These calculated values have been blurred a little, so none is exact

{"compound": "α-quartz germanium(IV) oxide", "system": "N–Si complex (NO–SiGe)", "method": "approximate HSE06", "remark": "the host may rearrange around N_O–Si_Ge(+2)", "double donor level (+2/+1) below Ec [eV]": 4.58}
{"compound": "aluminium nitride", "system": "N–N complex (N_{i}–N_{i})", "method": "approximate HSE06", "double donor level (+2/+1) above Ev [eV]": 1.75}
{"compound": "monoclinic hafnium(IV) oxide", "system": "vacancy–H complex (V_{Hf}–H_{i})", "method": "approximate HSE06", "remark": "the host may rearrange around v_Hf–H_i(+1); the host may rearrange around v_Hf–H_i(0)", "donor level (+1/0) above Ev [eV]": 1.04}
{"compound": "4H-carborundum", "system": "B–Mg complex (BSi–MgSi)", "method": "approximate HSE06", "remark": "B_Si–Mg_Si can rearrange into a lower defect", "binding energy Eb (EF at the VBM, energy released on pairing) [eV]": 1.11}
{"compound": "elemental silicon", "system": "H–O complex (H_{i}–O_{i})", "method": "approximate HSE06", "binding energy Eb (H_{i}⁻¹ + O_{i}⁰ -> (H_{i}-O_{i})⁻¹, energy released on pairing) [eV]": 0.71}
{"compound": "gallium mononitride", "system": "Be–Cd complex (BeGa–CdGa)", "method": "approximate HSE06", "double acceptor level (-1/-2) above Ev [eV]": 1.78}
{"compound": "Al", "space_group": "Fm-3m", "system": "O migration by the interstitial mechanism, fcc", "method": "approximate r2SCAN", "migration barrier for 3D percolation [eV]": 1.5}
{"compound": "beta-gallium sesquioxide", "system": "Be–Be complex (BeGa–BeGa)", "method": "approximate HSE06", "remark": "the host may rearrange around Be_Ga–Be_Ga(+2); the host may rearrange around Be_Ga–Be_Ga(+1)", "double donor level (+2/+1) above Ev [eV]": 0.13}
{"compound": "corundum (aluminum(III) oxide)", "system": "La–Cu complex (La_{Al}–Cu_{i})", "method": "approximate HSE06", "remark": "La_Al–Cu_i(+2) is lower with its parts further apart", "triple donor level (+3/+2) below Ec [eV]": 7.16}
{"compound": "α-quartz silicon(IV) oxide", "system": "Zr–O complex (Zr_{Si}–O_{i})", "method": "approximate HSE06", "binding energy Eb (Zr_{Si}⁰ + O_{i}⁰ -> (Zr_{Si}-O_{i})⁰, energy released on pairing) [eV]": 0.55}
{"compound": "monoclinic zirconium(IV) oxide", "system": "Mg–Nb complex (MgZr–NbZr)", "method": "approximate HSE06", "double acceptor level (-1/-2) above Ev [eV]": 4.58}
{"compound": "orthorhombic yttrium(III) fluoride", "space_group": "Pnma", "system": "Sb diffusing interstitially, 3+ charge state", "method": "approximate r2SCAN", "E_mig along [0 1 0] [eV]": 1.32}
{"compound": "magnesium monoxide", "system": "Sc–Ti complex (ScMg–TiMg)", "method": "approximate HSE06", "binding energy Eb (Sc_{Mg}⁺¹ + Ti_{Mg}⁺¹ -> (Sc_{Mg}-Ti_{Mg})⁺², energy released on pairing) [eV]": -0.4}
{"compound": "monoclinic ordered Hf0.5Zr0.5O2", "space_group": "Pc", "system": "W–vacancy complex (WHf–VZr), ordered alloy", "method": "approximate HSE06", "remark": "a level of W_Hf–v_Zr may be missing", "triple acceptor level (-2/-3) above Ev [eV]": 3.81}
{"compound": "indium monophosphide", "system": "Cd–vacancy complex (CdIn–VP)", "method": "approximate HSE06", "transition level (+2/0) below Ec [eV]": 1.24}
{"compound": "zinc monoxide", "system": "Cl–vacancy complex (ClO–VO)", "method": "approximate HSE06", "binding energy Eb (Cl_{O}⁺¹ + V_{O}⁺² -> (Cl_{O}-V_{O})⁺³, energy released on pairing) [eV]": -1.02}